According to ML-r2SCAN on a learned potential's paths, Ga vacancy migration in La$_{2}$PdGa$_{10}$ (I4/mmm) (path: the easiest) has a diffusion barrier of 0.3 eV. According to ML-HSE06 on a learned potential's paths, Y vacancy migration in Y$_{2}$TiGa$_{2}$Si$_{2}$O$_{12}$ (P$\bar{1}$) (ion charge: 3, path: the easiest) has a diffusion barrier of 2.9 eV. According to ML-r2SCAN+rVV10 on a learned potential's paths, Bi vacancy migration in Ca$_{2}$In$_{4}$Bi$_{3}$ (C2/m) (path: the easiest) has a diffusion barrier of 0.6 eV. At the ML-r2SCAN+rVV10 on a learned potential's paths level, Cd vacancy migration in CdGa$_{2}$SiAs$_{4}$ (I$\bar{4}$2m) (ion charge: 2, path: the easiest) shows a diffusion barrier of 1.4 eV. According to ML-r2SCAN on a learned potential's paths, interstitial Si (Si$_\text{i}$) diffusion in LiZrCoSi (F$\bar{4}$3m) (path: the easiest) has a diffusion barrier of 1.3 eV. At the ML-r2SCAN on a learned potential's paths level, interstitial Mg (Mg$_\text{i}$) diffusion in MgTa$_{2}$O$_{6}$ (magnesium tantalate) (P6$_{3}$/m) (ion charge: 2, path: the easiest) shows a diffusion barrier of 1.7 eV. According to ML-r2SCAN on a learned potential's paths, interstitial Zn (Zn$_\text{i}$) diffusion in monoclinic zinc diarsenide (path: the easiest) has a diffusion barrier of 0.5 eV. At the ML-r2SCAN on a learned potential's paths level, interstitial La (La$_\text{i}$) diffusion in La$_{5}$Os$_{2}$O$_{12}$ (C2/m) (ion charge: 3, path: the easiest) shows a diffusion barrier of 1.8 eV. According to ML-r2SCAN on a learned potential's paths, K vacancy migration in KBeAlAsP (Imm2) (ion charge: 2, path: the easiest) has a diffusion barrier of 0.6 eV. According to ML-r2SCAN on a learned potential's paths, interstitial Pt (Pt$_\text{i}$) diffusion in CaNi$_{3}$PtB (P6/mmm) (path: the easiest) has a diffusion barrier of 0.7 eV. At the ML-r2SCAN on a learned potential's paths level, Co vacancy migration in CoZrCrSe$_{4}$ (I4$_{1}$/amd) (path: the easiest) shows a diffusion barrier of 1.0 eV. At the ML-HSE06 on a learned potential's paths level, interstitial F (F$_\text{i}$) diffusion in KThSe$_{2}$F (P2$_{1}$/m) (ion charge: -1, path: the easiest) shows a diffusion barrier of 0.5 eV. According to ML-r2SCAN+rVV10 on a learned potential's paths, interstitial Se (Se$_\text{i}$) diffusion in Ca$_{7}$AlGa$_{3}$Se$_{11}$ (P1) (path: the easiest) has a diffusion barrier of 0.7 eV. According to ML-r2SCAN on a learned potential's paths, Ga vacancy migration in Sr$_{2}$ScGaO$_{5}$ (Cmc2$_{1}$) (ion charge: 3, path: the easiest) has a diffusion barrier of 1.6 eV. At the ML-r2SCAN+rVV10 on a learned potential's paths level, Fe vacancy migration in Fr$_{2}$CsFe$_{3}$Se$_{6}$ (Aea2) (ion charge: 2, path: the easiest) shows a diffusion barrier of 1.0 eV. According to ML-r2SCAN on a learned potential's paths, Ga vacancy migration in Ga$_{2}$TiO$_{5}$ (Pnma) (ion charge: 2, path: the easiest) has a diffusion barrier of 1.3 eV.